PtRhZr4 in I422, #97 / ML-DFT (r2SCAN) / bulk modulus: 140 GPa
Ir2Y in Pmmm, #47 / ML-DFT (r2SCAN) / unsigned degree of spin polarisation at EF: 1.9 %
O6PtRb2Te in R3, #146 / ML-r2SCAN shifted to the HSE06 gap / refractive index along the c axis at 589 nm: 1.84
GdNiSi in P4/nmm, #129 / ML-DFT (r2SCAN) / unsigned degree of spin polarisation at EF: 0.3 %
O5Sc2Sr2 in P4/mmm, #123 / ML-DFT (r2SCAN) / r2SCAN gap without SOC: 2.44 eV
Ag6Ba3Cu2MgY4Zn4 in Cmm2, #35 / ML-DFT (r2SCAN) / density of states at the Fermi energy: 0.707 per eV per atom
TiVGaAu in P63/mmc / ML-DFT (r2SCAN) / solar absorptance of an opaque sample: 45.3 %
B2Mg2O5W in R3m, #160 / ML-DFT (r2SCAN) / mass per unit volume: 5.46 g cm⁻³